Surrogate-model predictions

[estimated HSE06 hybrid DFT] polar orthorhombic hafnium oxide (No. 29), Co–N defect pair (Co_i–N_O): binding energy Eb ((N_O-Co_i)^{+7} from N_O^{+4} + Co_i^{+3}, positive if bound) = -1.46 eV
[ML-HSE06 hybrid DFT] diamond cubic silicon (No. 227), Cu–Cr defect pair (Cu_i–Cr_i): binding energy Eb ((Cr_i-Cu_i)^{0} from Cr_i^{0} + Cu_i^{0}, positive if bound) = 0.66 eV
[surrogate HSE06 hybrid DFT] θ-alumina, Sn–Hf defect pair (SnAl–HfAl): binding energy Eb ((Hf_Al-Sn_Al)^{-1} from Hf_Al^{0} + Sn_Al^{-1}, positive if bound) = 0.9 eV